crystal & theory & remark & electron injection barrier [eV] \\
\hline
Fm-3m TaC(100) on P63mc AlN(0001)A & ML-r2SCAN+rVV10 with HSE06 band edges & this method failed a lab check & 2.6 \\
NdB₆(111) on top of WS₂(0001) & ML-r2SCAN+rVV10 with HSE06 band edges & this method failed a lab check; 4f levels left out & 0.3 \\
TaB₂(0001) on top of BeO(101̄0) & ML-r2SCAN+rVV10 with HSE06 band edges & this method failed a lab check & 4.8 \\
α-W(110) on top of Pr₂O₂Te(101) & ML-r2SCAN+rVV10 with HSE06 band edges & this method failed a lab check; 4f levels left out & 1.0 \\
Pt(100) on top of PbS(111) & ML-r2SCAN+rVV10 with HSE06 band edges & this method failed a lab check & 0.1 \\
CoSi(100) on top of WO₃(001) & ML-r2SCAN+rVV10 with HSE06 band edges & this method failed a lab check & -0.6 \\
P-3m1 Zr5Te6(11-20) on Pmn21 Cu3AsS4(010) & ML-r2SCAN+rVV10 with HSE06 band edges & this method failed a lab check & 0.4 \\
P63/mmc Nd(0001) on Fd-3m MgAl2O4(110), fit 2 & ML-r2SCAN+rVV10 with HSE06 band edges & this method failed a lab check; 4f levels left out & 2.5 \\